Rough figures, taken from calculations and perturbed at random

Formula  Symmetry  System  Functional  Remark  Result
magnesium oxide (MgO)  -  V_Mg-V_O pair  approximate HSE06  -  trap depth Ec − Et (1-/0) 2.93 eV
beta-Si3N4  No. 176  Al_Si-Si_N pair  approximate HSE06  Al_Si–Si_N(+4) may not be converged  trap depth Ec − Et (2+/4+) 5.23 eV
zinc oxide (ZnO)  -  Cu_Zn-S_O pair  approximate HSE06  Cu_Zn–S_O can rearrange into a lower defect  trap depth Ec − Et (0/1+) 1.51 eV
alpha-quartz SiO2  P3221  Ge on Si's site next to Mg on Si's site  approximate HSE06  -  trap depth Ec − Et (2-/1-) 4.56 eV
indium phosphide (InP)  -  Ga_P defect  approximate HSE06  -  trap depth Ec − Et (1-/0) 0.09 eV
monoclinic HfO2  P21/c  C on O's site next to Mg on Hf's site  approximate HSE06  -  trap depth Ec − Et (1+/2+) 1.3 eV
Ge  -  Sb_Ge-V_Ge pair  approximate HSE06  -  trap depth Ec − Et (3-/2-) 0.26 eV
wurtzite AlN  P63mc  Be on Al's site next to Ti on Al's site  approximate HSE06  -  trap depth Ec − Et (1-/0) 2.04 eV
Si  -  P_Si-V_Si pair  approximate HSE06  -  trap depth Ec − Et (1-/0) 0.18 eV
rhombohedral LaAlO3  No. 167  Si_Al-V_O pair  approximate HSE06  -  trap depth Ec − Et (2+/3+) 2.08 eV
zircon-type HfSiO4  -  Si_Hf-Ti_Hf pair  approximate HSE06  the host may rearrange around Si_Hf–Ti_Hf(+2)  trap depth Ec − Et (1+/2+) 6.61 eV
alpha-Al2O3  R-3c  C on O's site next to N on O's site  approximate HSE06  C_O–N_O(+5) may not be converged; the host may rearrange around C_O–N_O(+3)  trap depth Ec − Et (3+/5+) 6.57 eV
2H-MoS2  No. 194  N_S-Nb_Mo pair  approximate HSE06  -  trap depth Ec − Et (1-/0) 0.83 eV
gallium nitride (GaN)  -  Fe_Ga-H_i pair  approximate HSE06  -  trap depth Ec − Et (0/1+) 2.02 eV
C-type Y2O3  -  Al_Y-Hf_Y pair  approximate HSE06  -  trap depth Ec − Et (1-/0) 0.55 eV